Machine-learning estimates, not calculations

According to ML-predicted r2SCAN+rVV10, tetragonal MoO2(001) grown on rhombohedral GaF3(10-14) (remark: this method failed a lab check: work of separation) has a work of separation of 1.56 J/m².
At the ML-predicted r2SCAN+rVV10 level, cubic LaAlO3(110) grown on orthorhombic Bi2GeO5(100) shows a work of separation of 1.25 J/m².
According to ML-predicted r2SCAN+rVV10, hexagonal NbB2(10-11) grown on rhombohedral NdAlO3(11-20) (remark: this method failed a lab check: work of separation) has a work of separation of 1.51 J/m².
At the ML-predicted r2SCAN+rVV10 level, pyrite-type CuS2(110) grown on CrB-type TaB(010) shows a work of separation of 4.43 J/m².
At the ML-predicted r2SCAN+rVV10 level, monoclinic Ni3Sn4(100) grown on tetragonal NbAs(103) shows a work of separation of 2.19 J/m².
According to ML-predicted r2SCAN+rVV10, β-Ta2N(10-10) grown on trigonal Ti2O(01-11) has a work of separation of 3.47 J/m².
At the ML-predicted r2SCAN+rVV10 level, double perovskite Ca3WO6(10-1) grown on tetragonal InGaAs2(100) [zincblende (110)] shows a work of separation of 1.24 J/m².
According to ML-predicted r2SCAN+rVV10, orthorhombic YGe3(001) grown on tetragonal YB4(100) has a work of separation of 2.36 J/m².
According to ML-predicted r2SCAN+rVV10, cubic YbHg(111) grown on body-centered tetragonal In(001) has a work of separation of 1.68 J/m².
According to ML-predicted r2SCAN+rVV10, cubic NbO(100) grown on trigonal CdAs2O6(10-10) (remark: this method failed a lab check: work of separation) has a work of separation of 4.67 J/m².
According to ML-predicted r2SCAN+rVV10, P63/mmc Cd(0001) on Fm-3m Co(110) has a work of separation of 2.38 J/m².
At the ML-predicted r2SCAN+rVV10 level, tetragonal Sn(100) grown on hexagonal NbB2(10-11) shows a work of separation of 1.55 J/m².
At the ML-predicted r2SCAN+rVV10 level, α-Al(110) grown on cubic TiN(100) shows a work of separation of 1.18 J/m².
At the ML-predicted r2SCAN+rVV10 level, orthorhombic CrB(021) grown on orthorhombic OsP2(010) (remark: this method failed a lab check: work of separation) shows a work of separation of 4.59 J/m².
At the ML-predicted r2SCAN+rVV10 level, hexagonal Mg(0001) grown on cubic Laves phase PrPt2(110) shows a work of separation of 2.52 J/m².
According to ML-predicted r2SCAN+rVV10, tetragonal Nb3Si2(110) grown on cubic Ir(111) has a work of separation of 5.6 J/m².
At the ML-predicted r2SCAN+rVV10 level, rhombohedral PtTe(0001) grown on orthorhombic NiGe(011) shows a work of separation of 0.94 J/m².
According to ML-predicted r2SCAN+rVV10, cubic BaO(100) grown on rhombohedral CaGa2As2(10-14) has a work of separation of 0.93 J/m².
At the ML-predicted r2SCAN+rVV10 level, α-Ta(111) grown on trigonal CaMg2N2(0001) (remark: this method failed a lab check: work of separation) shows a work of separation of 2.19 J/m².
According to ML-predicted r2SCAN+rVV10, B2 HoRh(110) grown on cubic Ge(110) (remark: this method failed a lab check: work of separation) has a work of separation of 2.7 J/m².
According to ML-predicted r2SCAN+rVV10, orthorhombic Ag2SO4(011) grown on fluorite-type HgF2(110) has a work of separation of 0.94 J/m².
According to ML-predicted r2SCAN+rVV10, face-centered cubic Ni(111) grown on cubic HfO2(111) (remark: this method failed a lab check: work of separation) has a work of separation of 1.22 J/m².
According to ML-predicted r2SCAN+rVV10, tetragonal Cu2S(101) grown on cubic AlAs(100) has a work of separation of 1.25 J/m².
At the ML-predicted r2SCAN+rVV10 level, hexagonal Pt2Ge(11-21) grown on orthorhombic Ca2SnO4(010) (remark: this method failed a lab check: work of separation) shows a work of separation of 1.76 J/m².